Crystal  Functional  Remark  Unrelaxed work of separation [J/m²]
W3Lu on an a-HfO2 substrate, with 7 interfacial O atoms per nm²  ML-r2SCAN meta-GGA  a learned potential made the glass  3.66
Os3Nb on amorphous HfSiO4  ML-r2SCAN meta-GGA  a learned potential made the glass  1.66
Ba3Ti on an a-Al2O3 substrate, with 7 interfacial O atoms per nm²  ML-r2SCAN meta-GGA  a learned potential made the glass  2.34
IrV on an a-Al2O3 substrate  ML-r2SCAN meta-GGA  a learned potential made the glass  2.50
crystalline HfNbN2 on an a-ZrO2 substrate  ML-r2SCAN meta-GGA  a learned potential made the glass  1.81
HfNi on an a-Al2O3 substrate, with 4.5 interfacial O atoms per nm²  ML-r2SCAN meta-GGA  a learned potential made the glass  3.33
ReTi on amorphous Al2O3  ML-r2SCAN meta-GGA  a learned potential made the glass  3.35
Co3Ba on an a-HfSiO4 substrate  ML-r2SCAN meta-GGA  a learned potential made the glass  1.67
crystalline W3V on an a-Al2O3 substrate  ML-r2SCAN meta-GGA  a learned potential made the glass  2.59
crystalline TiZrN2 on an a-Al2O3 substrate  ML-r2SCAN meta-GGA  a learned potential made the glass  1.57
crystalline WZr on amorphous ZrO2  ML-r2SCAN meta-GGA  a learned potential made the glass  4.07
WY on an a-Al2O3 substrate  ML-r2SCAN meta-GGA  a learned potential made the glass  3.26